Output of a DFT surrogate for known or invented materials (not simulated directly)

Crystal	Space group	System	Theory	Remark	Result
Al2Te2O	Imm2	-	ML-r2SCAN+rVV10	-	mean electron mass 0.35 m_e
monoclinic Ti2AlGaO7	C2/c	F atom occupying an O lattice site, in the growth that favours it most	ML-r2SCAN with HSE06 band edges	further charges may be stable	formation energy with Fermi level in mid gap -0.81 eV
BeO(11-20)/BiO2(001) interface	-	-	ML-r2SCAN+rVV10 with HSE06 band edges	-	valence offset (film less substrate) -0.35 eV
monoclinic Ni2Pt4Cu5	Cm	-	ML-r²SCAN	-	energy of formation -0.09 eV/atom
SrGa2SiP4	I-4	(100) surface	ML-r²SCAN	-	adsorption energy of OH by r2SCAN -1.16 eV
tetragonal CuGa2PSe2	P4322	-	ML-r2SCAN+rVV10	without LO-TO splitting	top optical phonon 367 cm-1
Ag2CdSiTeS3	Cm	Sn on Cd's site	ML-HSE	further charges may be stable	transition level above valence band (+1/0) 0.55 eV
cubic Mn3B7O13I (manganese iodine boracite)	F-43c	-	ML-r2SCAN+U	-	mean electron mass 6.0 m_e
orthorhombic RbTaNb2O8	Cmcm	Ta vacancy defect	ML-r2SCAN+rVV10 with HSE06 band edges	further charges may be stable	transition level above valence band (+1/0) 1.02 eV
cubic NiPd8Be7 (111)	Pm-3m	-	ML-r²SCAN	-	surface energy 2.00 J/m2
tetragonal Ac3Si6N11	P-421m	-	ML-HSE	-	estimated band gap 4.22 eV
triclinic Ni5(SeO3)4Cl2	P-1	-	ML-r2SCAN+U	-	bulk modulus 56 GPa
triclinic LuUGaO6	P-1	-	ML-HSE	-	electronic permittivity 4.24
Cr3Ge on In2AsP(001)	-	-	ML-r2SCAN with HSE06 band edges	this method failed a lab check	electron barrier 0.01 eV
amorphous HfO2–Be3Mo interface	-	-	ML-r²SCAN	a learned potential made the glass	unrelaxed work of separation 3.28 J/m²
NaTmS2(10-14)/MgWO4(010) interface	-	-	ML-r2SCAN+rVV10 with HSE06 band edges	4f levels left out	valence offset (film less substrate) 2.56 eV
triclinic BaZnP2O7 (barium zinc pyrophosphate)	P1	-	ML-r²SCAN	-	bulk modulus 59 GPa
MgRh3B2	P6422	Mg and Rh on each other's sites, charge: 0	ML-r²SCAN	-	energy to exchange two nearby atoms 2.48 eV
monoclinic KCaYBe2F10	P21/m	-	ML-r²SCAN	-	mean electron mass 0.67 m_e
orthorhombic Ba3InAs3	Pnma	-	ML-HSE	-	estimated band gap 1.01 eV
melt-quenched amorphous 47.3SiO2-32.3BaO-7.5La2O3-12.9TiO2 (mol%)	-	-	ML-r2SCAN+rVV10	a learned potential made the glass	formation energy -3.29 eV/atom
tetragonal BiSc3Te6	P4/mmm	-	ML-r2SCAN+rVV10	-	plasma frequency 2.10 eV
Ac(110)/GaCl3(10-14) [R-3c]	-	-	ML-r2SCAN+rVV10 with HSE06 band edges	this method failed a lab check	electron barrier 0.05 eV
Ti(11-20)/ML BiOBr contact	-	-	ML-r2SCAN+rVV10 with HSE06 band edges	this method failed a lab check	electron barrier -0.65 eV